Estimated by a model fitted to DFT

Compound; Space group; Case; Method; Migration barrier [eV]
cadmium telluride CdTe; -; Si_i diffusion, doubly positive; surrogate HSE; 0.78
Nb; -; diffusion of Nb-site Hf via Nb vacancies; surrogate r²SCAN; 1.04
GeO2; P42/mnm; Mo_i diffusion, rutile, triply positive; estimated r²SCAN; 2.17
aluminum oxide Al2O3; C2/m; N_i diffusion, θ-phase, triply positive; ML-predicted HSE; 1.82
Si; -; Sr_i diffusion, doubly positive; ML-r²SCAN; 1.49
zinc oxide ZnO; -; Au_i diffusion, singly negative; ML-estimated r²SCAN; 0.85
SiC; F-43m; N migration by the interstitial mechanism, 3C, charge +3; ML-predicted HSE; 2.55
SiO2; P3221; Au_i diffusion, α-quartz, net charge 0; surrogate r²SCAN; 0.32